{"compound": "IrPu₂Ba₆Rb₃K₆O₁₈", "space_group": "C2/m", "method": "ML-r2SCAN shifted to the HSE06 gap", "estimated onset above band gap [eV]": 0.16}
{"compound": "NaZnSb", "space_group": "Aem2", "method": "ML-r2SCAN", "elastic constant (C12) [GPa]": 18}
{"compound": "Ag₂ScCa₂", "space_group": "P4/mbm", "method": "ML-r2SCAN", "permittivity at 633 nm (ε2)": 12}
{"compound": "Li₃Fe₃V₂", "space_group": "Pmmm", "method": "ML-r2SCAN", "interband ε2 (1.25 eV)": 27}
{"compound": "Pt₉Ti₂Sb", "space_group": "P4/mmm", "method": "ML-r2SCAN", "lowest plasmon [eV]": 17}
{"compound": "ordered NbRhSb₀.₅As₀.₅", "space_group": "Pm", "method": "ML-r2SCAN shifted to the HSE06 gap", "estimated onset above band gap [eV]": 0.72}
{"compound": "ScAc₃S₆", "space_group": "R3̄", "method": "ML-r2SCAN+rVV10", "hole mass (in the ab plane) [m_e]": 2.6}
{"compound": "L12 GaPu₃", "method": "ML-r2SCAN", "lowest plasmon [eV]": 12}